At the ML-r2SCAN+U level, monoclinic CoSnPo2As4O14 [C2/c, no. 15] shows an incompressibility of 49.2 GPa.

According to ML-r2SCAN, orthorhombic MgIrGa4 [Pmma, no. 51] has an incompressibility of 97 GPa.

According to ML-r2SCAN+U+rVV10, rhombohedral Ca2NiTeO6 [R-3, no. 148] has an incompressibility of 148 GPa.

According to ML-r2SCAN+rVV10, triclinic Cs6Cd3Te4Se2 [P-1, no. 2] has an incompressibility of 16.1 GPa.

According to ML-r2SCAN, orthorhombic Ta3W12ReN24 [Amm2, no. 38] has an incompressibility of 285 GPa.

At the ML-r2SCAN level, orthorhombic Y5In3AsSe4 [Immm, no. 71] shows an incompressibility of 64 GPa.

According to ML-r2SCAN, rhombohedral Al2Co3Rh2 [R-3m, no. 166] has an incompressibility of 190 GPa.

At the ML-r2SCAN+rVV10 level, VRhSe4 [P2/m] shows an incompressibility of 47.3 GPa.

At the ML-r2SCAN+rVV10 level, rhombohedral PaOSeCl [R3m, no. 160] shows an incompressibility of 46.1 GPa.

At the ML-r2SCAN level, trigonal DyGaBO6 [P-31c, no. 163] shows an incompressibility of 154 GPa.

At the ML-r2SCAN level, Ba2SrMgTa2O9 [P3m1] shows an incompressibility of 150 GPa.

According to ML-PBEsol, orthorhombic MgTa6BC4O5 [Fmmm, no. 69] has an incompressibility of 221 GPa.

At the ML-r2SCAN level, EuSn2Ge6Pd4 [I4/mmm] shows an incompressibility of 91 GPa.

According to ML-r2SCAN, orthorhombic GdFeNb4 [Pbam, no. 55] has an incompressibility of 127 GPa.

At the ML-r2SCAN level, monoclinic AlIn7Si11H4O32 [Pc, no. 7] shows an incompressibility of 97 GPa.

At the ML-r2SCAN+rVV10 level, trigonal RbIn3SbTe3Se3 [P-31m, no. 162] shows an incompressibility of 23.7 GPa.

At the ML-r2SCAN+rVV10 level, cubic Fr2LiTlBr6 [Fm-3m, no. 225] shows an incompressibility of 22.4 GPa.

At the ML-r2SCAN+rVV10 level, monoclinic Sn9H11BrO5 [C2/c, no. 15] shows an incompressibility of 15.5 GPa.

At the ML-r2SCAN level, CaLaY3Sc3Pb8 [P4mm] shows an incompressibility of 57 GPa.

At the ML-r2SCAN+rVV10 level, SbIn2Te4 [P1] shows an incompressibility of 19.9 GPa.

At the ML-r2SCAN level, KRb2GaSi4 [Ama2] shows an incompressibility of 25.4 GPa.

At the ML-r2SCAN+rVV10 level, TlO(OH) [Pnma] shows an incompressibility of 95 GPa.

At the ML-r2SCAN level, TaCoIr [Pnma] shows an incompressibility of 258 GPa.

At the ML-r2SCAN+rVV10 level, monoclinic ordered U3PdSe1.5S0.5 [C2/m, no. 12] shows an incompressibility of 83 GPa.